## cubic LaSn3 (100)/orthorhombic AlGaN2 (010) [wurtzite (10-10)] contact, lattice match 2
ML-r²SCAN+rVV10 with HSE06 band edges results
remark: this method failed a lab check
p-type barrier height: 2.5 eV

## α-Pt2Si (101)/α-Li3N (11-20) contact
ML-r²SCAN+rVV10 with HSE06 band edges results
remark: this method failed a lab check
p-type barrier height: 1.2 eV

## Pm-3m LaSn3(110) on P4mm BaTiO3(100)
ML-r²SCAN+rVV10 with HSE06 band edges results
remark: this method failed a lab check
p-type barrier height: 3.2 eV

## cubic TaIr3 (100)/tetragonal ZnF2 (100) contact, lattice match 2
ML-r²SCAN+rVV10 with HSE06 band edges results
remark: this method failed a lab check
p-type barrier height: 4.4 eV

## fcc Rh (111)/trigonal BaMg2P2 (0001) contact
ML-r²SCAN+rVV10 with HSE06 band edges results
remark: this method failed a lab check
p-type barrier height: 1.4 eV

## Fm-3m Pd(100) on Fm-3m SrSe(100)
ML-r²SCAN+rVV10 with HSE06 band edges results
remark: this method failed a lab check
p-type barrier height: 1.8 eV

## Pnma TiSi(001) on P42/mnm GeO2(100)
ML-r²SCAN+rVV10 with HSE06 band edges results
remark: this method failed a lab check
p-type barrier height: 3.7 eV

## I4/mmm TiAl3(101) on P-3m1 Er2O2Se(01-11)
ML-r²SCAN+rVV10 with HSE06 band edges results
remark: this method failed a lab check; 4f levels left out
p-type barrier height: 2.2 eV

## cubic SrTl (110)/tetragonal AlGaAs2 (100) [zincblende (110)] contact
ML-r²SCAN+rVV10 with HSE06 band edges results
remark: this method failed a lab check
p-type barrier height: 0.8 eV

## hexagonal Mg (0001)/trigonal CaMg2Sb2 (0001) contact
ML-r²SCAN+rVV10 with HSE06 band edges results
remark: this method failed a lab check
p-type barrier height: 0.4 eV

## P4/mmm TiAl(101) on Fm-3m SrS(100), fit 2
ML-r²SCAN+rVV10 with HSE06 band edges results
remark: this method failed a lab check
p-type barrier height: 2.9 eV

## fcc Pt (100)/hexagonal CuScO2 (11-20) contact
ML-r²SCAN+rVV10 with HSE06 band edges results
remark: this method failed a lab check
p-type barrier height: 1.2 eV

## hexagonal Re (0001)/scheelite-type HfGeO4 (001) contact
ML-r²SCAN+rVV10 with HSE06 band edges results
remark: this method failed a lab check
p-type barrier height: 4.4 eV

## cubic YSb (100)/monoclinic CaGa4O7 (110) contact, lattice match 2
ML-r²SCAN+rVV10 with HSE06 band edges results
remark: this method failed a lab check
p-type barrier height: 3.9 eV

## Cmcm LaRh(010) on Pnma CuSbS2(001)
ML-r²SCAN+rVV10 with HSE06 band edges results
remark: this method failed a lab check
p-type barrier height: 1.0 eV

## Fm-3m Ag(111) on Pnnm RuSb2(010)
ML-r²SCAN+rVV10 with HSE06 band edges results
remark: this method failed a lab check
p-type barrier height: 0.6 eV

## hexagonal MgB2 (10-10)/tetragonal Ba3TiS5 (001) contact
ML-r²SCAN+rVV10 with HSE06 band edges results
remark: this method failed a lab check
p-type barrier height: 1.5 eV

## orthorhombic Zr3AlN (010)/orthorhombic Ca2Ge (100) contact
ML-r²SCAN+rVV10 with HSE06 band edges results
remark: this method failed a lab check
p-type barrier height: 0.5 eV

## hexagonal MoC (10-11)/tetragonal CdGeAs2 (110) contact
ML-r²SCAN+rVV10 with HSE06 band edges results
remark: this method failed a lab check
p-type barrier height: 0.4 eV

## bcc Na (100)/orthorhombic Ca2Nb2O7 (010) contact
ML-r²SCAN+rVV10 with HSE06 band edges results
remark: this method failed a lab check
p-type barrier height: 3.9 eV

## B2 YAg (110)/hexagonal MnTe (0001) contact
ML-r²SCAN+rVV10 with HSE06 band edges results
remark: this method failed a lab check
p-type barrier height: 0.5 eV

## cubic TiN (100)/orthorhombic ScAlN2 (110) [wurtzite (10-10)] contact
ML-r²SCAN+rVV10 with HSE06 band edges results
remark: this method failed a lab check
p-type barrier height: 2.7 eV

## rutile RuO2 (101)/trigonal MgAl2C2 (0001) contact
ML-r²SCAN+rVV10 with HSE06 band edges results
remark: this method failed a lab check
p-type barrier height: 0.5 eV

## I4/mmm ZrAl3(001) on F-43m InP(100), fit 2
ML-r²SCAN+rVV10 with HSE06 band edges results
remark: this method failed a lab check
p-type barrier height: 0.7 eV

## orthorhombic Co2Si (001)/tetragonal CaHI (001) contact, lattice match 2
ML-r²SCAN+rVV10 with HSE06 band edges results
remark: this method failed a lab check
p-type barrier height: 2.7 eV

## tetragonal NbP (001)/rhombohedral Al6Ge5 (11-20) contact
ML-r²SCAN+rVV10 with HSE06 band edges results
remark: this method failed a lab check
p-type barrier height: 0.2 eV

## cubic ScAl3 (100)/chalcopyrite-type CuPN2 (101) contact
ML-r²SCAN+rVV10 with HSE06 band edges results
remark: this method failed a lab check
p-type barrier height: 1.5 eV

## α2-Ti3Al (0001)/rhombohedral BaTiO3 (11-20) contact
ML-r²SCAN+rVV10 with HSE06 band edges results
remark: this method failed a lab check
p-type barrier height: 3.5 eV

## P6/mmm ThNi2(10-11) on Pbca HfO2(011)
ML-r²SCAN+rVV10 with HSE06 band edges results
remark: this method failed a lab check
p-type barrier height: 4.5 eV

## NiAs-type RhTe (10-10)/tetragonal InGaSb2 (100) [zincblende (110)] contact
ML-r²SCAN+rVV10 with HSE06 band edges results
remark: this method failed a lab check
p-type barrier height: 0.0 eV

## fcc Ag (100)/tetragonal PtS (101) contact
ML-r²SCAN+rVV10 with HSE06 band edges results
remark: this method failed a lab check
p-type barrier height: 0.8 eV

## fcc Au (100)/zircon-type CaCrO4 (100) contact
ML-r²SCAN+rVV10 with HSE06 band edges results
remark: this method failed a lab check
p-type barrier height: 3.3 eV